ML estimates for known or invented materials.

Within ML-r2SCAN+U, Cu1 Ga1 O6 Pt2 (C2/m, No. 12) is found to have an estimated ∂Eg/∂(ln V) of -0.70 eV. Within ML-r2SCAN meta-GGA, In2 O16 Rb2 Zr6 (P-1, No. 2) is found to have an estimated ∂Eg/∂(ln V) of -4.55 eV. Within ML-r2SCAN+rVV10, SrLiBiSe3 (P21/m) is found to have an estimated ∂Eg/∂(ln V) of -1.28 eV. Within ML-r2SCAN meta-GGA, YCr3TiSe8 (R3m) is found to have an estimated ∂Eg/∂(ln V) of 0.72 eV. Within ML-r2SCAN meta-GGA, Ca1 S3 Zn2 (P-3m1, No. 164) is found to have an estimated ∂Eg/∂(ln V) of -1.77 eV. B4 In1 O12 Tm3 (P-1, No. 2) was studied in ML-r2SCAN meta-GGA (remark: 4f levels left out), where its estimated ∂Eg/∂(ln V) equals -7.31 eV. cuspidine-type Pr4Ga2O9 was studied in ML-r2SCAN meta-GGA (remark: 4f levels left out), where its estimated ∂Eg/∂(ln V) equals -3.63 eV. Within ML-r2SCAN meta-GGA, SrSb2Fe4O12 (C2/c) is found to have an estimated ∂Eg/∂(ln V) of -0.56 eV. Within ML-r2SCAN meta-GGA, Gd1 K2 S4 Sc1 (P2/m, No. 10) is found to have an estimated ∂Eg/∂(ln V) of 1.68 eV. Within ML-r2SCAN+U, K2Mn3V2O8(ZrO3) (C2) is found to have an estimated ∂Eg/∂(ln V) of 3.69 eV. Within ML-r2SCAN+U+rVV10, As2 Co2 O7 (P-1, No. 2) is found to have an estimated ∂Eg/∂(ln V) of -0.48 eV. Within ML-r2SCAN+U, F6 Ni1 Zr1 (Fm-3m, No. 225) is found to have an estimated ∂Eg/∂(ln V) of -0.51 eV. K3 O6 Sb2 Sm1 (P-3m1, No. 164) was studied in ML-r2SCAN meta-GGA (remark: 4f levels left out), where its estimated ∂Eg/∂(ln V) equals 1.30 eV. Al2CO (I-42d) was studied in ML-r2SCAN meta-GGA, where its estimated ∂Eg/∂(ln V) equals -1.32 eV. Within ML-r2SCAN meta-GGA, Cd1 Hg1 S1 Se1 (I2_12_12_1, No. 24) is found to have an estimated ∂Eg/∂(ln V) of -1.97 eV. Within ML-r2SCAN+rVV10, As1 Cd1 Ga1 S1 (R3m, No. 160) is found to have an estimated ∂Eg/∂(ln V) of -4.85 eV.